Surrogate-model predictions

R-3m LiRhO2(0001) on Pbcn CaNb2O6(010) by surrogate r2SCAN+rVV10 => separation work 0.94 J/m²